Q: What does ML-r²SCAN with HSE06 band edges give for a Sc vacancy (V_Sc) in A-type Sc2O3 (in the growth regime where the defect forms most readily) (remark: further charges may be stable)?
A: The defect formation enthalpy with the Fermi energy at midgap is 0.5 eV.

Task: estimate the ML-r²SCAN result for SnCa3 (space group P63/m, hexagonal).
Answer: plasma energy 1.2 eV

Q: What does ML-r²SCAN+rVV10 give for the Ba(110)/A-type sesquioxide-structured La2O3(0001) interface (remark: this method failed a lab check)?
A: The W_sep is 0.6 J/m2.

Q: What does ML-r²SCAN give for CrLiSb4O8 (space group P-4b2, tetragonal)?
A: The effective mass (holes) is 10 m0.

Task: estimate the ML-r²SCAN+U result for V2Ba2O7 (space group P-1, triclinic).
Answer: effective mass (holes) 13 m0

Task: estimate the ML-r²SCAN+rVV10 result for the Na(110)/lithium niobate-structured LiNbO3(11−20) interface (remark: this method failed a lab check).
Answer: W_sep 0.8 J/m2

Q: What does ML-r²SCAN+rVV10 with HSE06 band edges give for a film of hexagonal Tm(0001) on rhombohedral GeSb2Te4(0001), lattice match 2 (remark: this method failed a lab check; 4f levels left out)?
A: The n-type SBH is 0.0 eV.

Task: estimate the ML-r²SCAN+rVV10 result for GaInBa2N (space group P21/m, monoclinic).
Answer: formation enthalpy -0.6 eV per atom

Q: What does ML-r²SCAN give for Cr3C2(01-18) (space group R-3c, rhombohedral)?
A: The WF is 4.1 eV.

Q: What does ML-r²SCAN+rVV10 give for ScN2 (space group I4/mmm)?
A: The elastic shear modulus is 60 GPa.

Task: estimate the ML-HSE result for Se on As's site in Ca2MgAs2 (space group Cmc21) (remark: further charges may be stable).
Answer: (1-/0) CTL above the VBM 2.1 eV

Q: What does ML-r²SCAN+rVV10 give for a dilute Si impurity in Sn (space group R-3m, rhombohedral)?
A: The E_sol relative to the pure solute element is 0.9 eV.